A fitted model's guesses for materials that may not exist (not calculations)

* tetragonal CaMoO₄(001)/cubic Si(110) interface, coincidence cell 2: ML-r2SCAN+rVV10 with HSE06 band edges valence offset (film less substrate) -3.9 eV
* amorphous Zn2In2O5 on GaAs: ML-r2SCAN with hybrid band edges (remark: a learned potential made the glass; this method failed a lab check) electron barrier -1.2 eV
* SnSc₆As₃Sb₂ in No. 12: ML-DFT-r2SCAN plasma frequency 2.9 eV
* (SiO₂)₀.₆₃₇(CaO)₀.₂₄₆(La₂O₃)₀.₁₁₇ glass: ML-r2SCAN+rVV10 (remark: a learned potential made the glass) density 3.6 g/cm³
* Bi in C2/m, dilute Te solute: ML-r2SCAN+rVV10 heat of solution from its element -0.2 eV
* InGaAs (93.75% In)/In₀.₆₈₇₅Al₀.₁₂₅Ga₀.₁₈₇₅As₀.₁₈₇₅P₀.₈₁₂₅ on InP(001): ML-HSE06 with spin–orbit coupling (remark: this method failed a lab check) hole barrier from the first layer into the second 0.5 eV
* Hf₄₁Te₅₉ glass (at.%): ML-r2SCAN+rVV10 (remark: a learned potential made the glass) Young's modulus 46 GPa
* trigonal MgBr₂(0001)/chalcopyrite CuInTe₂(110) interface: ML-r2SCAN+rVV10 with HSE06 band edges valence offset (film less substrate) -3.0 eV
* monoclinic Li₃BN₂, silicon-on-nitrogen substitution: ML-DFT-HSE06 (remark: further charges may be stable) transition level above valence band (+1/0) 2.0 eV
* Ti₂Ge₃ in No. 64: ML-r2SCAN+rVV10 bulk modulus 126 GPa
* ScB₂(101̄1) with a TiN(001) overlayer: ML-r2SCAN+rVV10 (remark: this method failed a lab check) work of separation 1.8 J/m²
* In₀.₈₁₂₅Al₀.₁₈₇₅As₀.₅P₀.₅/CdMgSe (25% Cd) on InP(001): ML-HSE06 with spin–orbit coupling (remark: this method failed a lab check) electron barrier from the first layer into the second 0.4 eV
* (ZnO)₀.₇₉₅(In₂O₃)₀.₁₅₇(Al₂O₃)₀.₀₄₈ glass: ML-DFT-r2SCAN (remark: a learned potential made the glass) static dielectric constant 13
* InAlAs (31.25% In)/In₀.₅Ga₀.₅As₀.₈₁₂₅P₀.₁₈₇₅ on GaAs₀.₁₈₇₅P₀.₈₁₂₅(110): ML-HSE06 with spin–orbit coupling (remark: this method failed a lab check) electron barrier from the first layer into the second 0.0 eV
* cubic Rb₂PbCl₆(110) on orthorhombic perovskite KNbO₃(010), coincidence cell 2: ML-r2SCAN+rVV10 (remark: this method failed a lab check) work of separation 0.6 J/m²
* orthorhombic Pd₇Se₄(110) on cubic BAs(110): ML-r2SCAN+rVV10 (remark: this method failed a lab check) work of separation 1.8 J/m²